Rough figures, taken from calculations and perturbed at random.

The entry for S on N's site next to Zr on Al's site in wurtzite AlN (P63mc) records the approximate r²SCAN lowest energy found at a separation of 4.37 Å relative to the nearest-neighbor pair (charge state +2) as about -0.3 eV.
Estimated (3+/2+) triple donor level above the valence band for the W(In) defect in c-In2O3 (remark: at or just beyond a band edge in HSE06) (approximate PBE0): 2.7 eV.
Checked the approximate HSE06 metastable (+/0) donor level below the conduction band for the Sr(Zr)–F(O) complex in monoclinic ZrO2 (remark: the host may rearrange around F_O–Sr_Zr(+1)) and got about 3.52 eV.
The (+/-) transition level below the conduction band that approximate HSE06 assigns to O on N's site in BN (F-43m) is about 0.56 eV.
The predicted metastable (-/2-) double acceptor level below the conduction band for the N(O)–C(O) complex in baddeleyite-type HfO2 (remark: a level of C_O–N_O may be missing), using approximate HSE06, is about 1.0 eV.
